Machine-learning estimates, not calculations

Q: What does ML-DFT (r2SCAN) give for interstitial Au (Auᵢ) diffusion in lanthanum aluminum oxide in R3̄c (rhombohedral, +1 charge state)?
A: The migration barrier is 1.21 eV.

Q: What does ML-hybrid DFT (HSE06) give for the Ga_N-P_N associate in wurtzite aluminium nitride (remark: shallow levels aren't counted)?
A: The transition level above valence band (+4/+3) is 0.82 eV.

Task: estimate the ML-estimated hybrid DFT (HSE06) result for Co migration by the interstitial mechanism in MgO in Fm-3m (rock-salt, charge +2).
Answer: migration barrier 0.52 eV

Q: What does ML-estimated DFT (r2SCAN) give for Ca migration by the interstitial mechanism in Y3Al5O12 in Ia-3d (garnet, charge +2)?
A: The migration barrier is 0.85 eV.

Q: What does ML-predicted hybrid DFT (HSE06) give for a vacancy of Sn next to interstitial Co in alpha-SnO in P4/nmm?
A: The binding energy (positive if they attract) (Fermi level at the valence band's top) is 2.29 eV.

Task: estimate the ML-predicted hybrid DFT (HSE06) result for B on Al's site next to Mg on Al's site in alpha-Al2O3 in R-3c (remark: shallow levels aren't counted).
Answer: transition level above valence band (-1/-3) 7.73 eV

Task: estimate the ML-predicted DFT (r2SCAN) result for interstitial Ag (Agᵢ) diffusion in carbon in Fd3̄m (diamond-cubic, +1 charge state).
Answer: migration barrier 2.51 eV

Q: What does surrogate hybrid DFT (HSE06) give for V_Si-mediated Lu_Si diffusion in elemental silicon in Fd3̄m (diamond-cubic, -1 charge state)?
A: The migration barrier is 2.61 eV.

Q: What does ML-predicted hybrid DFT (HSE06) give for F on O's site next to interstitial N in α-quartz SiO2 in P3221 (remark: shallow levels aren't counted)?
A: The transition level above valence band (+2/+1) is 0.58 eV.

Q: What does surrogate hybrid DFT (HSE06) give for the Lu_Hf-V_O associate in ferroelectric orthorhombic hafnium dioxide?
A: The binding energy (positive if they attract) (Lu_Hf(0) + v_O(+2) → Lu_Hf–v_O(+2)) is 0.5 eV.

Task: estimate the ML-predicted hybrid DFT (HSE06) result for Te migration by the interstitial mechanism in ZrSiO4 in I41/amd (zircon-type, charge +4).
Answer: migration barrier 1.7 eV

Q: What does ML-estimated hybrid DFT (HSE06) give for W on Zr's site next to interstitial Li in monoclinic ZrO2 in P21/c (remark: shallow levels aren't counted)?
A: The transition level above valence band (+2/+1) is 3.32 eV.

Q: What does surrogate hybrid DFT (HSE06) give for Mo on La's site next to interstitial Co in hexagonal La2O3 in P-3m1?
A: The binding energy (positive if they attract) (Mo_La(-2) + Co_i(-1) → Mo_La–Co_i(-3)) is 1.22 eV.

Task: estimate the ML-estimated hybrid DFT (HSE06) result for interstitial Cr (Crᵢ) diffusion in beryllium monoxide in P6₃mc (wurtzite, neutral).
Answer: migration barrier 1.24 eV

Task: estimate the ML-hybrid DFT (HSE06) result for the Ge_Ga-Te_O associate in indium gallium zinc oxide in P2/m (an ordered alloy).
Answer: binding energy (positive if they attract) (Ge_Ga(+1) + Te_O(0) → Ge_Ga–Te_O(+1)) 0.01 eV

Q: What does estimated hybrid DFT (HSE06) give for Sr on Si's site next to interstitial O in zinc-blende SiGe in F-43m (an ordered alloy) (remark: shallow levels aren't counted)?
A: The transition level above valence band (-1/-2) is 0.87 eV.